Estimates, from a fitted model

Columns: ML-estimated formation energy [eV/atom]; ML-estimated hardness [GPa]; ML-estimated thermal conductivity k [W/(m K)]
FeSeF -1.34 3.01 3.91
HfK2I6 -1.37 0.62 0.55
NbGe -0.48 7.5 15.6
Nb6GeO17 -2.73 8.7 2.09
Au3S2 (space group R32) -0.02 1.09 1.59
InAl2Te5 -0.57 2.18 0.97
ZrGe -0.92 8.0 16.2
TiSeO -2.18 3.36 4.20
CdTi3 (space group C2/c) -0.07 3.79 8.7
Mg6Sr7H26 -0.46 3.74 4.40
RuO -0.73 10.3 36.8
Na2ZnI4 -1.18 0.485 0.63
BaIr -0.22 2.22 5.9
CuK2I4 -1.10 0.58 0.64
Ga3Ca -0.41 3.14 24.7
Gd2SBr4 (space group C2/c) -2.21 1.36 0.76
PdPbF6 (space group R-3m) -1.82 2.29 1.86
Al12SrO19 -3.48 17.3 7.7
INbF10 -2.37 1.72 0.85
La2FeO4 -3.10 6.5 2.40
Os2GaTm -0.34 7.2 13.0
LiCu2Te2 -0.42 1.45 12.3
ErOF -4.23 6.0 5.3
MnHfK3Sb3 -0.52 1.58 1.29
WMn2O4 -2.06 6.2 3.92
Mn23La6 -0.07 4.05 3.27
Na0.9Li0.1As5.67 -0.11 1.87 1.45
Co2Pt -0.10 2.00 80
Pb2TiO6 -1.70 6.3 8.1
GaDyCe2Br2O5 -3.20 5.3 2.06
Er4Nd6Te9S6 -1.93 2.50 1.01
KGe10 -0.03 3.98 12.0